README: all listed values are machine-learned estimates of what the stated method would give and should not be cited as calculations or measurements. Some random noise has been added.

ML-estimated HSE06 puts the binding energy (positive if they attract) (between neutral defects) for the complex formed by carbon at the oxygen position and vanadium in an interstitial position in sinoite (N₂OSi₂) at 5.63 eV.
The predicted binding energy (positive if they attract) (between neutral defects) for the Bi-Al pair (Bi_Hf–Al_i) in o-hafnium oxide (No. 29), using ML-estimated HSE06, is 2.6 eV.
Density functional theory with ML-estimated HSE06 puts the binding energy of the complex (neutral pair from neutral constituents, positive if bound) for Bi on La's site next to interstitial vanadium in hexagonal La2O3 (P-3m1) at 1.8 eV.
The ML-estimated HSE06 functional places the E_b (energy released on pairing) for neutral pair from neutral constituents for the complex formed by Sb on the O site and Mn on the Y site in cubic Y2O3 (Ia-3, No. 206) at 2.0 eV.
